Crystal; Symmetry; System; Theory; Remark; Result
hexagonal HgCrS₂; P6₃mc; -; ML-r2SCAN+rVV10; -; enthalpy of formation -0.66 eV per atom
junction between AlₓIn₁₋ₓN (x = 0.9375) and GaN on a (10−10) Cd₀.₂₅Zn₀.₇₅O substrate; -; -; ML-HSE06 + spin-orbit coupling; this method failed a lab check; valence band offset (Al₀.₉₃₇₅In₀.₀₆₂₅N relative to GaN) -0.46 eV
LaLuO₃(001) on KBrO₃(11-20); -; -; ML-r2SCAN+rVV10; this method failed a lab check; ideal work of separation 1.07 J m-2
monoclinic Cs₁₆Hg₇SnI₈Br₂₄; Cm; -; ML-HSE06; -; predicted VBM–CBM gap 2.90 eV
monoclinic CaAuO₂; C2/m; (101) surface; ML-r²SCAN; -; γ_surf 0.70 J m-2
rhombohedral Cu₃Mn₃Te₈; R-3m; -; ML-LDA; -; enthalpy of formation -0.09 eV per atom
rhombohedral LiTiAlSi₉O₂₂; R-3m; neutral oxygen vacancy (V_O), O-rich conditions; ML-r²SCAN; -; formation energy 5.44 eV
junction between KTaO₃ and BaₓSr₁₋ₓTiO₃ (x = 0.5) on a (001) SrTiO₃ substrate; -; -; an ML model of a dielectric-dependent hybrid + spin-orbit coupling; this method failed a lab check; conduction band offset (Ba₀.₅Sr₀.₅TiO₃ relative to KTaO₃) -0.03 eV
junction between InₓGa₁₋ₓAs (x = 0.5) and In₀.₃₁₂₅Al₀.₆₈₇₅As₀.₈₁₂₅Sb₀.₁₈₇₅ on a (001) InP substrate; -; -; ML-HSE06 + spin-orbit coupling; this method failed a lab check; valence band offset (In₀.₅Ga₀.₅As relative to In₀.₃₁₂₅Al₀.₆₈₇₅As₀.₈₁₂₅Sb₀.₁₈₇₅) 0.11 eV
V₃Ge/Si(110) metal-semiconductor junction, with segregated Se; -; -; ML-r²SCAN; -; γ_int 0.44 J m-2
orthorhombic Ag₃TaO₄; Pmn2₁; (010) surface, from the bulk band edges; ML-r²SCAN; -; ionisation energy 5.91 eV
glassy Ni₀.₆₉Ti₀.₁₆Zr₀.₁₅; -; -; ML-r²SCAN; a learned potential made the glass; energy of formation from the elements -0.30 eV per atom
AlP/Al0.1875Ga0.8125As on Si0.75Ge0.25(001); -; -; ML-HSE06 + spin-orbit coupling; this method failed a lab check; valence band offset (AlP relative to Al₀.₁₈₇₅Ga₀.₈₁₂₅As) -1.06 eV
monoclinic ZnAl₂S₄; Pc; -; ML-r2SCAN, quasi-harmonic to first order; -; average linear CTE at room temperature (r2SCAN) 7.5 ppm/K
Cu2CdSiTe4; Pmn21; In on Si's site; ML-r2SCAN with HSE06 band edges; further charges may be stable; acceptor ionization energy (0/-) 0.02 eV
tetragonal NaCu₂SbS₄; I-4; -; ML-HSE06+D3; -; enthalpy of formation -0.44 eV per atom
orthorhombic Ni₂IrZn; Pmm2; -; ML-r²SCAN; -; predicted VBM–CBM gap 0.00 eV
Sn2Se3; P-3m1; -; ML-PBEsol + spin-orbit coupling; -; bulk resistivity at room temperature 79 μΩ-cm
Pd(001) on top of BN(110) (zinc blende type); -; -; ML-r2SCAN+rVV10; this method failed a lab check; ideal work of separation 1.79 J m-2
tetragonal PbTiO₃(100)/cubic CuI(111)A interface; -; -; ML-r2SCAN+rVV10 with HSE06 band edges; -; valence band offset (PbTiO₃ relative to CuI) -1.44 eV
amorphous Si80Al13Y7 oxide; -; -; ML-HSE06; a learned potential made the glass; predicted E_gap (incl. tail states) 6.05 eV
SnO₂(100)/cubic CuI(110) interface; -; -; ML-r2SCAN+rVV10 with HSE06 band edges; -; valence band offset (SnO₂ relative to CuI) -2.83 eV
rhombohedral B₆Sb; R-3m; at a temperature of 300 K; ML-r2SCAN+rVV10; -; monoisotopic lattice thermal conductivity 115 W/(m K)
Y3Ag2Ga9; Immm; -; ML-r²SCAN; -; enthalpy of formation -0.49 eV per atom